{"compound": "Ca-Au-Al compound CaAuAl", "space_group": "P4/nmm, no. 129", "method": "ML-r²SCAN", "elastic constant (C11) [GPa]": 106}
{"compound": "In-Pt-Pd compound InPt2Pd", "space_group": "P4/mmm, no. 123", "method": "ML-r²SCAN", "elastic constant (C11) [GPa]": 249}
{"compound": "AgYTeS", "space_group": "R-3m, no. 166", "method": "ML-r2SCAN+rVV10", "elastic constant (C11) [GPa]": 92}
{"compound": "La6Y6Hf3Sn2B6Rh17", "space_group": "R3m, no. 160", "method": "ML-r²SCAN", "elastic constant (C11) [GPa]": 212}